Predictions of a model fitted to DFT for possibly hypothetical materials (not simulated directly).

[ML-r2SCAN] SrLaGa₂ (space group P2₁/m): C_abs/V of a small sphere in water (700–1350 nm) = 5.74 μm²/μm³
[ML-r2SCAN] RaSrCo2Ni2As4 (space group P4/nmm): C_abs/V of a small sphere in water (700–1350 nm) = 8.7 μm²/μm³
[ML-r2SCAN] Mg2Au6Al3 (space group R-3c): C_abs/V of a small sphere in water (700–1350 nm) = 3.46 μm²/μm³
[ML-r2SCAN] ordered Hf₀.₇₅Ti₀.₂₅ (space group Imm2): C_abs/V of a small sphere in water (700–1350 nm) = 4.32 μm²/μm³
[ML-r2SCAN] La₃Ge₅ (space group P6̄2m): C_abs/V of a small sphere in water (700–1350 nm) = 4.33 μm²/μm³
[ML-r2SCAN] Y₂Mg₃Pd₂ (space group C2/m): C_abs/V of a small sphere in water (700–1350 nm) = 4.74 μm²/μm³
[ML-r2SCAN] Ga₂RhAg₈ (space group P4/mmm): C_abs/V of a small sphere in water (700–1350 nm) = 2.95 μm²/μm³
[ML-r²SCAN+rVV10] Sc₆SnSb₅ (space group R3m): C_abs/V of a small sphere in water (700–1350 nm) = 6.62 μm²/μm³
[ML-r²SCAN+rVV10] La6P3NF3 (space group P-3m1): C_abs/V of a small sphere in water (700–1350 nm) = 17.9 μm²/μm³
[ML-r2SCAN] SrCo₂Zn₂ (space group I4/mmm): C_abs/V of a small sphere in water (700–1350 nm) = 4.80 μm²/μm³
[ML-r2SCAN] Ag₃Ga (space group Cmcm): C_abs/V of a small sphere in water (700–1350 nm) = 2.70 μm²/μm³
[ML-r2SCAN] MgZr₂Ga₂ (space group P4/mbm): C_abs/V of a small sphere in water (700–1350 nm) = 4.63 μm²/μm³
[ML-r2SCAN] Ta₈Al (space group Fmmm): C_abs/V of a small sphere in water (700–1350 nm) = 3.79 μm²/μm³
[ML-r2SCAN] Mg₄Pd₂ZnPt (space group R3̄m): C_abs/V of a small sphere in water (700–1350 nm) = 2.45 μm²/μm³
[ML-r2SCAN] Ba5MgZr12Zn2Sn2 (space group Fmm2): C_abs/V of a small sphere in water (700–1350 nm) = 5.36 μm²/μm³
[ML-r2SCAN] Mg₃Ir₂Ge₃ (space group P6̄2m): C_abs/V of a small sphere in water (700–1350 nm) = 4.73 μm²/μm³